Surrogate-model predictions

Within ML-predicted HSE06, a complex of Nb in place of one Ga atom and Re on the Ga site in beta-Ga2O3 (C2/m) (remark: shallow levels aren't counted) is found to have a distance of the +4/+3 level below the conduction band of 2.38 eV.